Estimates from a network trained on simulations for real and hypothetical materials (not simulated directly).

* amorphous As42S37Se21: an ML model of a learned potential density 3.5 g/cm³
* Nb2Ti3Si4 [No. 164]: ML-DFT-r2SCAN formation energy -0.7 eV per atom
* ScY2K3S6 [No. 5]: ML-DFT-HSE06 predicted band gap 3.2 eV
* BiRuF7 [Pnnm], at 300 K: ML-DFT-r2SCAN isotopically pure lattice thermal conductivity 1.2 W/(m K)
* amorphous Si50Al32Ca18 oxide: ML-r2SCAN with HSE06's shift (remark: a learned potential made the glass; this method failed a lab check) predicted Tauc gap 6.6 eV
* RuO2/6H-SiC(000-1): ML-DFT-r2SCAN interface energy -3.5 J/m²
* RuFe7Al9ScHf [No. 99]: ML-DFT-r2SCAN plasma frequency 2.4 eV
* Mn6B12Mo2Rh [No. 107]: ML-DFT-r2SCAN bulk modulus 252 GPa